Surrogate-model predictions

* zinc-blende GaAs in F-43m, As on Ga's site next to a vacancy of As: estimated HSE (remark: shallow levels aren't counted) charge-state transition level (0/-1) referenced to the VBM 0.93 eV
* orthorhombic disilicon dinitride oxide (Si₂N₂O) in Cmc2₁, #36, B atom occupying a Si lattice site paired with an In atom occupying a Si lattice site (B_{Si}–In_{Si}): ML-predicted HSE (remark: shallow levels aren't counted) charge-state transition level (-1/-2) referenced to the VBM 2.24 eV
* wurtzite AlN in P63mc, Sn on Al's site next to Zn on Al's site: estimated HSE (remark: shallow levels aren't counted) charge-state transition level (+1/0) referenced to the VBM 0.41 eV
* 3C-silicon carbide, Hf atom occupying a Si lattice site paired with a N atom occupying a Si lattice site (Hf_{Si}–N_{Si}): estimated HSE (remark: shallow levels aren't counted) charge-state transition level (+1/0) referenced to the VBM 1.85 eV